{"formula": "CrGeTe3(0001) [R-3]/Al4CO4(110) [Cmc21] heterointerface", "xc": "ML-r2SCAN+rVV10 with HSE06 band edges", "valence offset (film less substrate) [eV]": 1.69}
{"formula": "Si3Ge(112) [P-4m2] [diamond structure (110)]/InGa3N4(010) [Cm] [wurtzite (11-20)] heterointerface", "xc": "ML-r2SCAN+rVV10 with HSE06 band edges", "valence offset (film less substrate) [eV]": 1.63}
{"formula": "SrMg2Sb2(0001) [P-3m1]/AlGaAs2(100) [P-4m2] [zincblende (110)] heterointerface, lattice match 4", "xc": "ML-r2SCAN+rVV10 with HSE06 band edges", "valence offset (film less substrate) [eV]": 0.24}
{"formula": "P-3m1 CaCd2P2(0001) on Fd-3m Ge(111)", "xc": "ML-r2SCAN+rVV10 with HSE06 band edges", "valence offset (film less substrate) [eV]": -0.50}